Estimates, from a fitted model

For each compound: ML-estimated work function [electronvolts]; ML-estimated formation enthalpy [eV per atom]; ML-estimated atomic volume [Å³]
La0.69Sr0.31B6 = 2.5 -0.49 10.3
Er0.6La0.4 = 3.1 -0.06 33
Cu3I0.3Bi0.7S4 = 5.4 -0.28 20
P2 S6 Sb1 Tl1 (P-31c) = 5.1 -0.36 24
Na1 Sb12 Si4 = 4.6 -0.05 28
Co5 In7 = 4.3 -0.04 17.3
Zr2SnS6 = 5.3 -1.37 23
CaCu = 2.9 -0.10 25
CsHf2As2 = 1.7 -0.88 26
Al2 S12 W3 = 5.6 -0.66 26
Lu3 Mo1 Ti3 Zn6 = 4.1 -0.30 18.0
Ba5 C6 Mg6 Si8 = 2.5 -0.23 19.9
Fm-3m Hf0.01Zr0.99N = 2.5 -1.93 12.0
Sn0.4Pt3.6TaC4.7 = 5.1 0.08 13.2
Si0.02Ge0.98 = 4.8 -0.03 23
Ba1 Pr2 S4 = 3.8 -2.42 26
InBiSe2O = 4.8 -0.83 23
Ge2 Mg1 Y2 = 3.6 -0.85 22
Cs2 I6 Se1 = 5.0 -0.77 43
Sm2 W1 = 2.9 0.12 26
As1 In1 S4 = 5.3 -0.35 25
As5 Se8 Tl1 (P2_1/c) = 5.1 -0.19 26
Ba1.6Pb0.4SbS6 = 4.6 -1.05 27
B6 Rh1 (Pm-3m) = 5.2 -0.08 8.0
Cd0.9Sb0.1 = 4.2 -0.03 23
Zn0.11Sn1.89N2 = 4.8 0.02 15.4
Sr0.22La0.78MnO3 = 4.6 -2.91 12.0
Yb3Te4 = 4.1 -1.56 32
Pr0.97Ce0.03 = 3.0 -0.06 35
Bi1 Cu1 Se6 Zr2 = 5.2 -0.99 24
K1 Ni1 = 2.1 0.16 33
Re3 Si1 = 4.8 -0.16 13.9